Estimated by a model fitted to DFT

trigonal La2O2S(01-11)/orthorhombic PdP2O6(210) stack / ML-r2SCAN+rVV10 / work of interfacial separation 1.7 J/m^2
P4/mmm MnPt(001) on P42/nmc HfO2(001) / ML-r2SCAN+rVV10 (remark: this method failed a lab check: work of separation) / work of interfacial separation 1.57 J/m^2
orthorhombic CaBr2(010)/tetragonal SnO2(110) stack / ML-r2SCAN+rVV10 / work of interfacial separation 1.19 J/m^2
P63/mmc Ru(10-10) on P-6m2 TaN(10-10) / ML-r2SCAN+rVV10 / work of interfacial separation 3.27 J/m^2
interface between Y(0001) and Ti-terminated Ti2SC(0001) (211 MAX type) / ML-r2SCAN+rVV10 (remark: this method has passed no lab check, and failed one on pairs that react) / work of separation (WoS) 2.91 J/m^2
interface between Hf(0001) and VN(110) (rock salt type) / ML-r2SCAN+rVV10 (remark: this method has passed no lab check, and failed one on pairs that react) / work of separation (WoS) 4.9 J/m^2
hexagonal V2AlC(10-10)/proustite Ag3AsS3(11-20) stack / ML-r2SCAN+rVV10 (remark: this method failed a lab check: work of separation) / work of interfacial separation 1.41 J/m^2
cubic TiN(100)/rhombohedral KPrS2(10-14) stack / ML-r2SCAN+rVV10 (remark: this method failed a lab check: work of separation) / work of interfacial separation 0.62 J/m^2
hexagonal AlB2(10-11)/rhombohedral RbLaS2(0001) stack / ML-r2SCAN+rVV10 (remark: this method failed a lab check: work of separation) / work of interfacial separation 0.3 J/m^2
cubic ZrRu(110)/orthorhombic Ag2SO4(011) stack / ML-r2SCAN+rVV10 (remark: this method failed a lab check: work of separation) / work of interfacial separation 2.33 J/m^2
fcc Ag(100)/cubic NaBr(100) stack / ML-r2SCAN+rVV10 (remark: this method failed a lab check: work of separation) / work of interfacial separation 0.43 J/m^2
rock-salt InTe(110)/cubic Rb2S(110) stack / ML-r2SCAN+rVV10 (remark: this method failed a lab check: work of separation) / work of interfacial separation 0.62 J/m^2
P4/mbm Mo3B2(100) on Cmcm TaB(001) / ML-r2SCAN+rVV10 / work of interfacial separation 4.98 J/m^2
Al3Sc(111) on SrMoO3(110) (cubic perovskite structure) / ML-r2SCAN+rVV10 (remark: this method has passed no lab check, and failed one on pairs that react) / work of separation (WoS) 1.92 J/m^2
Fm-3m KBr(100) on Fm-3m PbSe(100) / ML-r2SCAN+rVV10 / work of interfacial separation 0.24 J/m^2
Cu(001) on C(111) (diamond structure) / ML-r2SCAN+rVV10 (remark: this method failed its lab check) / work of separation (WoS) 1.56 J/m^2